Estimates for ideal, clean interfaces

1. Fd3̄m HfMo₂(100)/P6/mmm AlB₂(0001): ML-r2SCAN+rVV10 work per unit area to separate the interface into two free surfaces 5 J m⁻²
2. Fm3̄m MgSe(100)/Cmc2₁ Ca₃Ti₂O₇(100): ML-r2SCAN+rVV10 work per unit area to separate the interface into two free surfaces 1.46 J m⁻²